Rough figures, taken from calculations and perturbed at random

- diamond cubic Si (Fd-3m), S occupying one Si site paired with Au occupying one Si site at nearest-neighbour distance: approximate HSE06 pair binding energy at total charge 0 1.58 eV
- wurtzite AlN, nearest-neighbor pair of a Sc atom occupying an Al site and Be in place of one Al atom: approximate HSE06 pair binding energy (Be_Al(0) + Sc_Al(0) + h⁺ → Be_Al–Sc_Al(+1)) 0.31 eV
- wurtzite GaN (P63mc), complex of one Ge atom in place of a host Ga atom and the Ge-on-Ga substitution at nearest-neighbour separation: approximate HSE06 binding energy at E_F = the valence band's top -0.61 eV
- polar orthorhombic HfO2, substitutional Al on the Hf sublattice next to a Ta atom occupying a Hf site: approximate HSE06 binding energy (positive if they attract) (Al_Hf(-1) + Ta_Hf(0) → Al_Hf–Ta_Hf(-1)) -0.47 eV
- θ-Al2O3, F in place of one O atom paired with a F atom occupying an O site: approximate HSE06 charge-conserving binding energy for F_O(-1) + F_O(-1) → F_O–F_O(-2) 0.15 eV
- 4H-SiC, F_C substitution paired with a vacant silicon site: approximate HSE06 (remark: v_Si(-4) may not be converged; v_Si can rearrange into a lower defect) binding energy for E_F pinned at the conduction band's bottom 4.22 eV
- germanium, nearest-neighbour pair of a single O interstitial and P substituting for Ge: approximate HSE06 binding energy (Fermi level at the valence band's top) 0.21 eV
- rutile TiO2 (P42/mnm), single Mg atom replacing Ti in the first coordination shell of an interstitial H atom: approximate HSE06 (remark: sensitive to the host's soft mode) binding energy (Fermi level at the host's own trapped electron's level) 0.31 eV